Machine-learning estimates, not calculations

With ML-predicted r2SCAN+rVV10, we obtain for hexagonal Nd2O3(01-11) on top of monoclinic ScTaO4(010) a work of separation of 1.4 J/m².
With ML-predicted r2SCAN+rVV10, we obtain for fcc Cu(100) on top of trigonal Ti6O(10-10) a work of separation of 3.5 J/m².
With ML-predicted r2SCAN+rVV10, we obtain for cubic LaNi2(100) on top of cubic ZrB12(100) a work of separation of 3.9 J/m².
Calculations on rhombohedral KSmS2(0001) on top of trigonal MgCl2(0001) with ML-predicted r2SCAN+rVV10 yield a work of separation of 0.2 J/m².
Calculations on tetragonal BaHfN2(001) on top of rhombohedral NaInSe2(10-14) with ML-predicted r2SCAN+rVV10 yield a work of separation of 0.8 J/m².
With ML-predicted r2SCAN+rVV10, we obtain for TiAl(101) on Pb-ended PbTiO3(100) (tetragonal perovskite structure) (remark: this method failed a lab check: a work of adhesion's change between two substrates) a work of separation of 1.1 J/m².
Calculations on cubic PtAl(111) on top of hexagonal Ru(0001) with ML-predicted r2SCAN+rVV10 yield a work of separation of 3.9 J/m².
With ML-predicted r2SCAN+rVV10, we obtain for cubic Laves phase HfMo2(110) on top of orthorhombic Sr2SnS4(100) (remark: this method failed a lab check: work of separation) a work of separation of 2.4 J/m².
With ML-predicted r2SCAN+rVV10, we obtain for AlB2-type YSi2(11-20) on top of rhombohedral BaSiF6(11-20) (remark: this method failed a lab check: work of separation) a work of separation of 0.4 J/m².
With ML-predicted r2SCAN+rVV10, we obtain for α-Th(110) on top of monoclinic Ta2Se3(10-1) a work of separation of 1.8 J/m².
Calculations on cubic HfB12(110) on top of rhombohedral IrF3(01-12) with ML-predicted r2SCAN+rVV10 (remark: this method failed a lab check: work of separation) yield a work of separation of 2.6 J/m².
With ML-predicted r2SCAN+rVV10, we obtain for hexagonal Hf(10-10) on top of monoclinic Ni3Sn4(20-1) a work of separation of 3.3 J/m².
With ML-predicted r2SCAN+rVV10, we obtain for CoAl(110) on MgTiO3(0001) (ilmenite structure) (remark: this method failed a lab check: a work of adhesion's change between two substrates) a work of separation of 0.8 J/m².
With ML-predicted r2SCAN+rVV10, we obtain for TiAl(101) on C40-type VSi2(11−21) (remark: this method has passed no lab check, and failed one on pairs that react) a work of separation of 3.5 J/m².
With ML-predicted r2SCAN+rVV10, we obtain for cubic HfN(100) on top of ε-Cu15Si4(100) a work of separation of 2.5 J/m².
Calculations on I4/mmm In(101) on Pnnm RuSb2(010) with ML-predicted r2SCAN+rVV10 (remark: this method failed a lab check: work of separation) yield a work of separation of 1.3 J/m².
Calculations on Pm-3m ErMg(111) on R-3m Bi(0001) with ML-predicted r2SCAN+rVV10 yield a work of separation of 2.1 J/m².
Calculations on orthorhombic Pd3Te2(110) on top of orthorhombic ZrTe5(010) with ML-predicted r2SCAN+rVV10 yield a work of separation of 0.6 J/m².
With ML-predicted r2SCAN+rVV10, we obtain for P63/mmc Ti3Al(0001) on R-3 CaPdF6(01-12) (remark: this method failed a lab check: work of separation) a work of separation of 6.5 J/m².
Calculations on fcc Au(100) on top of cubic CuI(111)A with ML-predicted r2SCAN+rVV10 (remark: this method failed a lab check: work of separation) yield a work of separation of 0.9 J/m².
With ML-predicted r2SCAN+rVV10, we obtain for Fm-3m Yb(111) on Pnma ScAlO3(110) (remark: this method failed a lab check: work of separation) a work of separation of 1.5 J/m².
Calculations on chalcopyrite AgGaTe2(101) on top of cubic BP(110) with ML-predicted r2SCAN+rVV10 yield a work of separation of 0.7 J/m².
With ML-predicted r2SCAN+rVV10, we obtain for Hf(0001) on GeO2(101) (rutile structure) (remark: this method failed a lab check: a work of adhesion's change between two substrates) a work of separation of 6.5 J/m².
With ML-predicted r2SCAN+rVV10, we obtain for delafossite PtCoO2(01-12) on top of half-Heusler LiZnN(110) (remark: this method failed a lab check: work of separation) a work of separation of 1.2 J/m².
Calculations on Ba(110) on Sn-terminated orthorhombic perovskite-type SrSnO3(010) with ML-predicted r2SCAN+rVV10 (remark: this method failed a lab check: a work of adhesion's change between two substrates) yield a work of separation of 2.8 J/m².
Calculations on cubic V3Sb(100) on top of hexagonal Pt2Ge(10-10) with ML-predicted r2SCAN+rVV10 yield a work of separation of 4.2 J/m².
With ML-predicted r2SCAN+rVV10, we obtain for P63/mmc ZrNi3(10-10) on P63/mmc Er(10-11) a work of separation of 3.8 J/m².
With ML-predicted r2SCAN+rVV10, we obtain for Pm-3m RuAl(111) on P63/mmc Ho(10-10) a work of separation of 4.4 J/m².
Calculations on bct Pa(101) on top of γ-AgI(110) with ML-predicted r2SCAN+rVV10 (remark: this method failed a lab check: work of separation) yield a work of separation of 1.7 J/m².
With ML-predicted r2SCAN+rVV10, we obtain for C2/m NbSb2(20-1) on C2/m Ga4GeO8(001) (remark: this method failed a lab check: work of separation) a work of separation of 1.1 J/m².
Calculations on fcc Pt(111) on top of tetragonal CrO2(110) with ML-predicted r2SCAN+rVV10 yield a work of separation of 1.6 J/m².
With ML-predicted r2SCAN+rVV10, we obtain for Re(0001) on ZrO2(111) (baddeleyite type) (remark: this method failed a lab check: a work of adhesion's change between two substrates) a work of separation of 1.6 J/m².